Estimates, from a fitted model

Columns: ML-estimated Debye temperature [K]; ML-estimated mean atomic volume [Å³]; ML-estimated thermal conductivity [W/m·K]; ML-estimated highest phonon frequency [cm⁻¹]; ML-estimated melting point [kelvin]
BaSnPt 190 27.8 6.1 180 1551
Ba3 Bi4 Ga3 Rb3 140 38.2 0.86 170 1013
As1 Ir3 Sb2 260 17.68 11.3 260 1594
Fe7 Si3 560 11.06 15.6 380 1606
Cu₂.₉₈Ag₀.₀₂SbSe₄ 240 22.6 2.64 220 890
tetragonal LaNi₂P₁.₈Ge₀.₂ [I4/mmm] 410 15.62 12.7 340 1788
Au2 O7 Ru2 320 11.88 6.4 710 1178
cubic Ag1 In1 Se3 Zn1 [F-43m] 200 25.7 0.91 230 1224